Students should remember that Ir₇Mn₃Sc₃Si₅ has an ML-estimated volume per atom of 15.40 Å^3.
Students should remember that RbAsH₆C₂Se₂ has an ML-estimated volume per atom of 17.41 Å^3.
Students should remember that SrP₂H₈C₄O₁₀ has an ML-estimated volume per atom of 10.83 Å^3.
Students should remember that Sr9Rh8O24 has an ML-estimated volume per atom of 12.65 Å^3.
Students should remember that YbV2Ga4 has an ML-estimated volume per atom of 16.28 Å^3.
Students should remember that Cr₄H₄O₁₆Rb₂Zn has an ML-estimated volume per atom of 14.50 Å^3.
Students should remember that Cl₂H₆MgN₂ has an ML-estimated volume per atom of 11.47 Å^3.
Students should remember that CsMnAsSe3 has an ML-estimated volume per atom of 31.3 Å^3.